| crystal | space group | method | shear modulus [GPa] |
|---|---|---|---|
| Y2PdGe6 | Amm2, No. 38 | ML-r²SCAN | 53 |